According to ML-r2SCAN+rVV10 with HSE06 band edges, the point defect N(Te) in MgCdTe2 (No. 160) (at the defect's most favorable μ limit) (remark: further charges may be stable) has a defect formation energy E^f for a mid-gap Fermi level of 1.81 eV. At the ML model of the study of a defect (r2SCAN, against HSE06's band edges, with one trapped carrier's self-interaction removed) level, the point defect Nb(Zr) in Zr3O3N2 (No. 63) (remark: further charges may be stable) shows a formation energy of the defect with the Fermi level at mid-gap, under growth conditions that favour it of 0.88 eV. At the ML-r2SCAN with HSE06 band edges level, the point defect V(Al) in AlSi2C4P (No. 121) (at the defect's most favorable μ limit) (remark: further charges may be stable) shows a defect formation energy E^f for a mid-gap Fermi level of 5.41 eV. At the ML model of the study of a defect (r2SCAN, against HSE06's band edges, with one trapped carrier's self-interaction removed) level, the point defect Si(P) in Ca2P2Se6 (No. 14) (remark: further charges may be stable) shows a formation energy of the defect with the Fermi level at mid-gap, under growth conditions that favour it of 0.02 eV. According to ML-r2SCAN with HSE06 band edges, the point defect V(Ge) in Pd4HgGe2S7 (No. 9) (at the defect's most favorable μ limit) (remark: further charges may be stable) has a defect formation energy E^f for a mid-gap Fermi level of 1.95 eV. According to ML-r2SCAN with HSE06 band edges, the point defect Al(Be) in Be2GeS4 (No. 31) (at the defect's most favorable μ limit) (remark: further charges may be stable) has a defect formation energy E^f for a mid-gap Fermi level of 0.39 eV. According to ML-r2SCAN with HSE06 band edges, the point defect N(S) in Cu2GaAlSe2S2 (No. 5) (at the defect's most favorable μ limit) (remark: further charges may be stable) has a defect formation energy E^f for a mid-gap Fermi level of 1.71 eV. According to ML-r2SCAN+rVV10 with HSE06 band edges, the point defect V(Pa) in PaRhSn (No. 216) (at the defect's most favorable μ limit) (remark: further charges may be stable) has a defect formation energy E^f for a mid-gap Fermi level of 2.39 eV. According to ML-r2SCAN with HSE06 band edges, interstitial Mg in CaMgBe4N4 (Cmc21) (in the growth that favours it most) (remark: further charges may be stable) has a defect formation energy E^f for a mid-gap Fermi level of 3.44 eV. According to an ML model of the study of a defect (r2SCAN+rVV10, against HSE06's band edges), the point defect Gd(Pd) in PdO2 (No. 164) (remark: further charges may be stable) has a formation energy of the defect with the Fermi level at mid-gap, under growth conditions that favour it of 3.36 eV. At the ML-r2SCAN+rVV10 with HSE06 band edges level, the point defect H(i) in Bi2S6O21 (No. 2) (at the defect's most favorable μ limit) (remark: further charges may be stable) shows a defect formation energy E^f for a mid-gap Fermi level of 0.79 eV. At the ML-r2SCAN+rVV10 with HSE06 band edges level, Li vacancy in Li3TaS4 (P-43m) (in the growth that favours it most) (remark: further charges may be stable) shows a defect formation energy E^f for a mid-gap Fermi level of 0.63 eV. According to ML-r2SCAN+rVV10 with HSE06 band edges, the point defect In(Cd) in Cd3BeSe4 (No. 215) (at the defect's most favorable μ limit) (remark: further charges may be stable) has a defect formation energy E^f for a mid-gap Fermi level of -0.30 eV. At the ML-r2SCAN+rVV10 with HSE06 band edges level, the point defect Li(i) in MgZnSe2 (No. 33) (at the defect's most favorable μ limit) (remark: further charges may be stable) shows a defect formation energy E^f for a mid-gap Fermi level of 0.18 eV. According to ML-r2SCAN+rVV10 with HSE06 band edges, the point defect Zr(Ti) in Ba2TiS4 (No. 11) (at the defect's most favorable μ limit) (remark: further charges may be stable) has a defect formation energy E^f for a mid-gap Fermi level of 0.43 eV. According to ML-r2SCAN with HSE06 band edges, the point defect H(i) in InAl7O12 (No. 2) (at the defect's most favorable μ limit) (remark: further charges may be stable) has a defect formation energy E^f for a mid-gap Fermi level of 0.95 eV. At the ML-r2SCAN with HSE06 band edges level, the point defect O(i) in LuScO3 (No. 62) (at the defect's most favorable μ limit) (remark: further charges may be stable) shows a defect formation energy E^f for a mid-gap Fermi level of 0.99 eV. At the ML-r2SCAN with HSE06 band edges level, the point defect Ga(Ge) in CaGe4O9 (No. 5) (at the defect's most favorable μ limit) (remark: further charges may be stable) shows a defect formation energy E^f for a mid-gap Fermi level of 1.06 eV. At the ML-r2SCAN with HSE06 band edges level, the point defect H(i) in ThOSe (No. 129) (at the defect's most favorable μ limit) (remark: further charges may be stable) shows a defect formation energy E^f for a mid-gap Fermi level of 1.76 eV. At the ML model of the study of a defect (r2SCAN+rVV10, against HSE06's band edges) level, the point defect H(i) in Re2Se3S (No. 2) (remark: further charges may be stable) shows a formation energy of the defect with the Fermi level at mid-gap, under growth conditions that favour it of 1.48 eV. At the ML-r2SCAN with HSE06 band edges level, Zn on Al's site in GaAlN2 (I-42d) (in the growth that favours it most) (remark: further charges may be stable) shows a defect formation energy E^f for a mid-gap Fermi level of 1.46 eV. At the ML model of the study of a defect (r2SCAN, against HSE06's band edges) level, the point defect H(i) in Ba2ZnO3 (No. 15) (remark: further charges may be stable) shows a formation energy of the defect with the Fermi level at mid-gap, under growth conditions that favour it of 0.88 eV. At the ML-r2SCAN with HSE06 band edges level, the point defect V(Sb) in Ba2Sb2O5 (No. 14) (at the defect's most favorable μ limit) (remark: further charges may be stable) shows a defect formation energy E^f for a mid-gap Fermi level of 2.27 eV. At the ML-r2SCAN with HSE06 band edges level, the point defect Pb(Bi) in Bi2Ti2O7 (No. 12) (at the defect's most favorable μ limit) (remark: further charges may be stable) shows a defect formation energy E^f for a mid-gap Fermi level of 0.07 eV. According to ML-r2SCAN with HSE06 band edges, the point defect Te(As) in TiAs2SeO8 (No. 14) (at the defect's most favorable μ limit) (remark: further charges may be stable) has a defect formation energy E^f for a mid-gap Fermi level of 0.75 eV. At the ML-r2SCAN with HSE06 band edges level, the point defect Mg(Sc) in Sc4In2O9 (No. 165) (at the defect's most favorable μ limit) (remark: further charges may be stable) shows a defect formation energy E^f for a mid-gap Fermi level of -0.06 eV. At the ML-r2SCAN+rVV10 with HSE06 band edges level, the point defect S(F) in CuGeSe3S3F11 (No. 85) (at the defect's most favorable μ limit) (remark: further charges may be stable) shows a defect formation energy E^f for a mid-gap Fermi level of 1.69 eV. According to ML-r2SCAN with HSE06 band edges, the point defect Sb(i) in Ba2Sb2O7 (No. 74) (at the defect's most favorable μ limit) (remark: further charges may be stable) has a defect formation energy E^f for a mid-gap Fermi level of 1.65 eV. According to ML-r2SCAN with HSE06 band edges, the point defect Si(V) in ScVO4 (No. 88) (at the defect's most favorable μ limit) (remark: further charges may be stable) has a defect formation energy E^f for a mid-gap Fermi level of 0.72 eV. At the ML-r2SCAN with HSE06 band edges level, O vacancy in CdMg3(CO3)4 (R32) (in the growth that favours it most) (remark: further charges may be stable) shows a defect formation energy E^f for a mid-gap Fermi level of 2.55 eV. At the ML-r2SCAN with HSE06 band edges level, the point defect Sn(In) in orthorhombic InVO4 (at the defect's most favorable μ limit) (remark: further charges may be stable) shows a defect formation energy E^f for a mid-gap Fermi level of -0.41 eV. At the ML model of the study of a defect (r2SCAN, against HSE06's band edges) level, Ge on Se's site in La2MgO2Se2 (P-4m2) (remark: further charges may be stable) shows a formation energy of the defect with the Fermi level at mid-gap, under growth conditions that favour it of 1.85 eV.